Estimates from a network trained on simulations for materials that may not exist (not calculations).

LiCa3FeO6 (R-3c, No. 167)
functional: ML-r2SCAN+U+rVV10
rigidity modulus: 72 GPa

Ba2InZn2TaO8 (P4/mmm, No. 123)
functional: ML-r2SCAN
clamped-ion dielectric permittivity ε(∞): 4.59

Cd(0001)/1L-α-In2Se3 (tetrahedral In down)
functional: ML-r2SCAN+rVV10 with HSE06 band edges
remark: this method failed a lab check
n-type barrier height: 0.08 eV

β-Ga1.75In0.25O3/β-In0.5Al0.5GaO3 heterojunction (substrate: β-AlIn0.25Ga0.75O3(001))
functional: an ML model of a dielectric-dependent hybrid with spin–orbit coupling
remark: this method failed a lab check
VBM of β-In0.25Ga1.75O3 relative to β-Al0.5In0.5GaO3: -0.24 eV

Sc2Se3Al9 (C2/c, No. 15), (11-1) slab
functional: ML-r2SCAN
vacuum work function: 4.00 eV

ordered LaIn0.5Ga0.5O3 (P21/c, No. 14), 300 K
functional: ML-r2SCAN
lattice thermal conductivity κ_pure of isotopically pure material: 4.1 W/(m·K)

Hg0.4375Cd0.5625S0.8125Te0.1875/Ga0.5In0.5As heterojunction (substrate: InP(001))
functional: ML-HSE06 with spin–orbit coupling
remark: this method failed a lab check
CBM of In0.5Ga0.5As relative to Hg0.4375Cd0.5625S0.8125Te0.1875: 0.32 eV

Zr2VFe5B2 (P4/mbm, No. 127), (212) slab
functional: an ML model of the study of adsorption in HSE06 (starting from r2SCAN's structures)
Ead of H using HSE06: -1.15 eV

PbBiSbO6 (P-31c), Pr on Pb's site
functional: ML-HSE06
remark: further charges may be stable; 4f levels left out
(0/+) level relative to the valence band maximum: 0.10 eV

AuSb2 on diamond(001)
functional: ML-r2SCAN
specific interface energy γi: 4.41 J/m²

C2/m As2Te3(100) on 4H SiC(11-20)
functional: ML-r2SCAN+rVV10 with HSE06 band edges
VBM of As2Te3 relative to SiC: 0.99 eV

amorphous 36.1P2O5·46.3TeO2·17.7HfO2
functional: ML-r2SCAN+rVV10
remark: a learned potential made the glass
gravimetric density: 4.52 g/cm^3

Sn0.125Si0.875/Ge0.28125Si0.71875 heterojunction (substrate: Si0.125Ge0.875(110))
functional: ML-HSE06 with spin–orbit coupling
remark: this method failed a lab check
CBM of Si0.71875Ge0.28125 relative to Si0.875Sn0.125: 0.03 eV

Rb4Zr2Ge4Se7O7 (Pca21, No. 29)
functional: ML-r2SCAN
rigidity modulus: 15.0 GPa

CaGdYTe4 (P-62c, No. 190)
functional: ML-r2SCAN+rVV10
remark: without LO-TO splitting
ω_max(Γ): 201 1/cm

Ga2TiTeSeS (Cc, No. 9)
functional: ML-r2SCAN
remark: without LO-TO splitting
ω_max(Γ): 376 1/cm

Au(100) (Fm-3m) on top of V2B3(111) (Cmcm)
functional: ML-r2SCAN+rVV10
remark: this method failed a lab check
ideal work of separation (W_sep): 2.76 J/m²

ScCl3(0001) (R-3) on top of TiAl3(001) (I4/mmm)
functional: ML-r2SCAN+rVV10
remark: this method failed a lab check
ideal work of separation (W_sep): 0.49 J/m²

ZnP2 (Pna21), Zn vacancy, in the growth that favours it most
functional: ML-r2SCAN with HSE06 band edges
remark: further charges may be stable
formation energy (EF = Eg/2): 1.70 eV

ordered CuGaSe1.5S0.5 (C2, No. 5), Mn(Ga), growth conditions giving the lowest defect formation energy
functional: ML-r2SCAN with HSE06 band edges
remark: further charges may be stable
formation energy (EF = Eg/2): 0.02 eV

a-Ga7Si13Te24S56
functional: ML-r2SCAN+D3
remark: a learned potential made the glass
estimated band gap Eg excluding band-tail states: 1.39 eV

Y3Ti10Au3O7 (Pmmn)
functional: ML-r2SCAN
ΔHf: -2.03 eV/atom

Cs3Pb2US6 (C2/m), Cs vacancy, in the growth that favours it most
functional: ML-r2SCAN with HSE06 band edges
remark: further charges may be stable
formation energy (EF = Eg/2): 0.11 eV

Si(111) (Fd-3m) covered by SrGd2O4(001) (Pnma)
functional: ML-r2SCAN+rVV10 with HSE06 band edges
remark: 4f levels left out
VBM of SrGd2O4 relative to Si: -3.19 eV

amorphous In54Ga41Ge5 oxide
functional: ML-r2SCAN with HSE06's shift
remark: a learned potential made the glass; this method failed a lab check
estimated band gap energy by the Tauc method: 2.44 eV

Sc2Si2S7 (P21/c, No. 14)
functional: ML-r2SCAN+rVV10
electron band mass: 1.56 m₀

Cu3NbSe4 (copper niobium selenide) (P-43m, No. 215), (100) slab
functional: ML-r2SCAN
valence band maximum below the vacuum level: 4.67 eV

a-Si78C12N10 (at.%, mass density 2.428 g cm⁻³)
functional: ML-r2SCAN+rVV10
remark: a learned potential made the glass
E_form: 0.10 eV/atom

amorphous 42.6Al2O3·21.3Ga2O3·36.1GeO2
functional: ML-r2SCAN+rVV10
remark: a learned potential made the glass
E_form: -2.52 eV/atom

GePt (P2/m)
functional: ML-HSE06
estimated VBM–CBM gap: 0.00 eV

ordered PtCd0.5Zn0.5 (P4/mmm, No. 123)
functional: ML-r2SCAN
Drude plasma frequency: 7.15 eV

K2UTcO6 (Fm-3m, No. 225)
functional: ML-r2SCANh
ΔHf: -2.53 eV/atom